Right, the ML-estimated band gap of MgDy$_{2}$O$_{4}$ is 5.6 eV. Right, the ML-estimated band gap of V$_{2}$S$_{2}$O$_{3}$ is 1.1 eV. Right, the ML-estimated elastic constant C11 of Cu$_{0.99}$Ni$_{0.01}$ is 190 GPa. Right, the ML-estimated polycrystalline bulk modulus of Mg$_{0.9}$Mn$_{0.1}$Se (F$\bar{4}$3m, cubic) is 60 gigapascals. Right, the ML-estimated band gap of K$_{2}$Dy$_{2}$Sb$_{2}$Se$_{9}$ is 1.1 eV. Right, the ML-estimated band gap of K$_{1.25}$Bi$_{7.25}$Zn$_{2.1}$Pb$_{1.4}$Se$_{15}$ is 0.54 eV. Right, the ML-estimated thermal conductivity of P3IrSe9 is 0.0052 W/(cm K). Right, the ML-estimated formation energy of AlIn$_{3}$O$_{6}$ is -2.36 eV/atom. Right, the ML-estimated band gap of MnSn$_{0.3}$Si$_{0.7}$Se$_{3}$ is 2.2 eV. Right, the ML-estimated formation energy of S13Ag is -0.03 eV/atom. Right, the ML-estimated band gap of EuAl$_{2}$P$_{2}$ is 0.9 eV. Right, the ML-estimated highest phonon frequency of Al$_{0.12}$In$_{0.5}$Ga$_{0.38}$As$_{0.8}$P$_{0.2}$ (F$\bar{4}$3m, cubic) is 380 cm⁻¹. Right, the ML-estimated ion-clamped dielectric constant of Cu$_{2}$ZnSnS$_{0.36}$Se$_{3.64}$ is 8.6. Right, the ML-estimated mean atomic volume of VP$_{2}$IrO$_{9}$ is 11.45 Å³. Right, the ML-estimated band gap of Mg0.5Cd0.5S is 3.1 eV. Right, the ML-estimated band gap of KEuH$_{3}$ is 2.0 eV.